a-LaO1.29N0.14/single-layer WSe2 interface by ML-r²SCAN with hybrid band edges (remark: a learned potential made the glass; this method failed a lab check) => ΔE_c (La1O1.29N0.14 relative to WSe2) 2.63 eV
Ba4ZrIr2O12 (R-3m), Ba_Ir + Ir_Ba antisite pair, charge: 0 by ML-r2SCAN => ΔE for site exchange of a nearby atom pair 6.80 eV